# Output of a DFT surrogate

We ran ML-r²SCAN on trigonal SrZn4Cu9Ni2Pd4 (P3m1, no. 156) and found that its bulk resistivity at room temperature is 8.3 μΩ-cm. We ran ML-r²SCAN on orthorhombic V3MoN4 (Fmm2, no. 42) and found that its bulk resistivity at room temperature is 11.2 μΩ-cm.